Formula  Symmetry  System  Functional  Remark  Result
PtTe contact to monolayer MoSi$_{2}$N$_{4}$  -  -  ML-r2SCAN+rVV10 with HSE06 band edges  this method failed a lab check  electron injection barrier 1.08 eV
InGaAs$_{2}$(001) contacted by ZrIr$_{3}$  -  -  ML-r2SCAN with HSE06 band edges  this method failed a lab check  electron injection barrier -0.06 eV
Cs$_{2}$POF$_{5}$  I4mm  -  ML-DFT (r2SCAN)  -  electron effective mass m* 0.57 m_0
SiS$_{2}$(010)/BAsO$_{4}$(100)  -  -  ML-r2SCAN+rVV10  this method failed a lab check  separation work 0.12 J m-2
RbCrMo$_{2}$O$_{8}$  P$\bar{3}$m1  (0001) facet  ML-DFT (r2SCAN)  -  γ$_{surf}$ 0.27 J m-2
K$_{2}$Ag$_{2}$PuTe$_{4}$  C2/m  -  ML-r2SCAN+rVV10  -  formation enthalpy -0.94 eV/atom
Bi$_{2}$(PO$_{4}$)$_{3}$  P1  -  ML-r2SCAN+U  -  rigidity modulus 25.8 GPa
rhombohedral Al$_{2}$O$_{3}$(01$\bar{1}$2)/AgCd$_{2}$GaS$_{4}$(100)  -  -  ML-r2SCAN+rVV10  this method failed a lab check  separation work 0.70 J m-2
Li$_{3}$Pt$_{4}$Cu  P4/mmm  (112) facet  ML-DFT (r2SCAN)  -  WF 4.25 eV
GdAl$_{23}$TiGe$_{5}$O$_{48}$  P1  -  ML-DFT (r2SCAN)  -  electronic dielectric constant 3.32
YNiSb2  I4/mmm  (101) surface  ML-r2SCAN+rVV10  -  WF 4.59 eV
C2/m Ni3Sn4(100) on R-3c Al2O3(01-12)  -  -  ML-r2SCAN+rVV10  this method failed a lab check  separation work 1.29 J m-2
NiTe$_{2}$ contact to monolayer MoS$_{2}$  -  -  ML-r2SCAN+rVV10  -  rigid work of separation 0.30 J m-2
Sr$_{4}$As$_{2}$O  I4/mmm  -  ML-DFT (r2SCAN)  without LO-TO splitting  highest Γ-point phonon frequency 357 1/cm
CrFeRuPt  Imm2  -  ML-DFT (r2SCAN)  -  estimated electronic band gap 0.00 eV
carbon (C)  P6$_{3}$/mmc  Zn at infinite dilution  ML-r2SCAN+rVV10  -  impurity solution energy relative to its pure element 6.96 eV